## Ba2PdO4 (space group I41/acd)
ML-DFT-r2SCAN results
mean linear thermal expansion at 300 K: 13.5 ppm/K

## Y₄Hf₇SiBi₇Pt₁₀ (space group No. 123)
ML-DFT-r2SCAN results
mean linear thermal expansion at 300 K: 9.2 ppm/K

## SrAuAl₃ (space group No. 107)
ML-r²SCAN, quasi-harmonic to first order results
mean linear thermal expansion at 300 K by r2SCAN: 13.9 10⁻⁶/K

## NaTaH₆C₇O₅ (space group No. 2)
ML-DFT-r2SCAN results
mean linear thermal expansion at 300 K: 20.3 ppm/K

## LaAsOS₂ (space group No. 14)
ML-r²SCAN, quasi-harmonic to first order results
mean linear thermal expansion at 300 K by r2SCAN: 12.5 10⁻⁶/K

## ScC (space group Fm-3m)
ML-r²SCAN, quasi-harmonic to first order results
mean linear thermal expansion at 300 K by r2SCAN: 7.7 10⁻⁶/K

## dicalcium silicide (Ca₂Si) (space group No. 85)
ML-DFT-r2SCAN results
mean linear thermal expansion at 300 K: 13.9 ppm/K

## TlSeBr (space group No. 59)
ML-r²SCAN+rVV10, quasi-harmonic to first order results
mean linear thermal expansion at 300 K by r2SCAN: 27.8 10⁻⁶/K

## Sm₄Mg₃Al (space group No. 7)
ML-r²SCAN, quasi-harmonic to first order results
mean linear thermal expansion at 300 K by r2SCAN: 13.2 10⁻⁶/K

## Ti₆VSn (space group No. 38)
ML-r²SCAN, quasi-harmonic to first order results
mean linear thermal expansion at 300 K by r2SCAN: 9.2 10⁻⁶/K

## Ta₃Mn₃Al₂C₄ (space group No. 35)
ML-r²SCAN, quasi-harmonic to first order results
mean linear thermal expansion at 300 K by r2SCAN: 7.0 10⁻⁶/K

## La5Te4 (space group I4/m)
ML-DFT-r2SCAN results
mean linear thermal expansion at 300 K: 12.1 ppm/K

## CsTh₂P₃ (space group No. 164)
ML-r²SCAN+rVV10, quasi-harmonic to first order results
mean linear thermal expansion at 300 K by r2SCAN: 10.1 10⁻⁶/K

## BaCaHf8O18 (space group Cc)
ML-r²SCAN, quasi-harmonic to first order results
mean linear thermal expansion at 300 K by r2SCAN: 7.2 10⁻⁶/K

## Sr₃MgPt₃ (space group No. 63)
ML-DFT-r2SCAN results
mean linear thermal expansion at 300 K: 14.3 ppm/K

## Ti₂TaBi (space group No. 123)
ML-r²SCAN, quasi-harmonic to first order results
mean linear thermal expansion at 300 K by r2SCAN: 8.9 10⁻⁶/K